MgCuC [Cmmm, orthorhombic], (111) surface plane; ML-r2SCAN; E_vac − E_F: 3.85 eV
Rb8SnTe3S2 [P21/c, monoclinic]; an ML model of a calculation of effective masses (r2SCAN on HSE06's structure, without spin-orbit coupling); mean hole effective mass m_h*: 8.0 m_0
amorphous S82Ge18 oxide; ML-r2SCAN+rVV10 (remark: a learned potential made the glass); material density: 3.05 g/cc
Na16Bi7InCl40 [Cm]; ML-HSEsol; E_form: -1.55 eV per atom